All values below are estimates from a machine-learned model of what the named method would give, not calculations or measurements. Some random noise has been added.

In ML-predicted HSE06, the pair binding energy associated with one vanadium atom in an interstitial position directly beside W occupying one Si site in SiGe (remark: all defects neutral) is 2.7 eV.
For a complex of the Ni_i defect and one Mn atom in an interstitial position at nearest-neighbour separation in bixbyite Sc2O3 (remark: all defects neutral), the defect-defect binding energy at the ML-predicted HSE06 level of theory is 1.28 eV.
Within the ML-predicted HSE06 approximation, the binding energy for Pd on a host lattice site as a nearest neighbour of W occupying one Si site in Si (Fd-3m) (remark: all defects neutral) takes the value 1.0 eV.
Based on ML-predicted r2SCAN+rVV10, the relaxed work of adhesion for Pd(111) on MoB2(10-14) (rhombohedral MoB2 structure) with a sheet density of 2.9e14 S atoms per cm² where the two meet (remark: this method has passed no lab check, and failed one on pairs that react) is estimated at 3.08 J/m2.
With the ML-predicted HSE06 functional, the interstitial-to-cluster binding energy for a cluster of two B substituted next to a vacancy in Si with interstitial S attached (remark: all defects neutral) works out to about 5.7 eV.
Within ML-predicted r2SCAN, the interface segregation energy (lowest-energy interface site minus semiconductor bulk site) for an interface between Mo3Si and Si(110) containing interstitial Ru (remark: an idealized interface) comes to -2.5 eV.
With ML-predicted r2SCAN+rVV10, the relaxed work of separation (cost per unit area of detaching the film, with the impurity on the more favourable face) for Pt(001) in contact with WO3(001) (monoclinic tungsten trioxide structure) across an interface containing a sheet density of 8.3e14 N atoms per cm² (remark: this method failed a lab check: a work of adhesion's change between two substrates) is 0.3 J/m².
The ML-predicted r2SCAN prediction for the relaxed separation work of Au(001) on rutile-type OsO2(110) with 7.5e14 atoms/cm² of Cl trapped beneath the film (remark: not checked against measurements) is 0.8 J/m2.
For the interfacial work of separation (both surfaces relaxed, impurity retained by the one that binds it more strongly) of Pd(111) on Si3N4(10-10) (β-silicon nitride structure) with a sheet density of 3.4e14 Al atoms per cm² trapped beneath the film (remark: not checked against measurements), ML-predicted r2SCAN yields 3.4 J/m².
